# Properties predicted by machine learning for possibly hypothetical materials (not first-principles results)

| compound | symmetry | functional | bulk modulus B_0 [GPa] |
|---|---|---|---|
| Hf5In3N3 | R3m | ML-r2SCAN meta-GGA | 146 |
| FrTi13Nb3P11O8 | P3m1 | ML-r2SCAN meta-GGA | 66 |
| Sr3La2Ge4O14 | Pbcn | ML-r2SCAN meta-GGA | 86 |
| MnB | Pmma | ML-r2SCAN meta-GGA | 245 |
| Er5SiS4 | I4/m | ML-r2SCAN meta-GGA | 97 |
| RbAuZn | P-3m1 | ML-r2SCAN meta-GGA | 23 |
| VCo2Ge2Pd2 | R3m | ML-DFT-LDA | 203 |
| Na3Sc8Mn3S16 | R3m | ML-DFT (PBEsol) | 61 |